Machine-learning estimates for real and hypothetical materials (not simulated directly)

Calculations on Rh8Tc3Cr2V4Hf6 (Ima2, No. 46) with ML-r2SCAN yield a smallest principal Drude plasma energy ħω_p of 1.73 eV.
With ML-r2SCAN, we obtain for Nb7Ge (Cmmm, No. 65) a smallest principal Drude plasma energy ħω_p of 3.62 eV.
Calculations on Cr2ZrSrSb2 (P-3m1, No. 164) with ML-r2SCAN yield a smallest principal Drude plasma energy ħω_p of 1.12 eV.
Calculations on Ca3Ga4Al4 (Immm) with ML-r2SCAN yield a smallest principal Drude plasma energy ħω_p of 2.61 eV.
Calculations on Al8MnY8Li5 (P1, No. 1) with ML-r2SCAN yield a smallest principal Drude plasma energy ħω_p of 1.42 eV.
Calculations on Ru6VTi5 (Immm, No. 71) with ML-r2SCAN yield a smallest principal Drude plasma energy ħω_p of 3.78 eV.
With ML-r2SCAN, we obtain for AgSb2O4 (P-42m, No. 111) a smallest principal Drude plasma energy ħω_p of 0.96 eV.
With ML-r2SCAN+rVV10, we obtain for Bi3Sn4Te (C2/m, No. 12) a smallest principal Drude plasma energy ħω_p of 6.53 eV.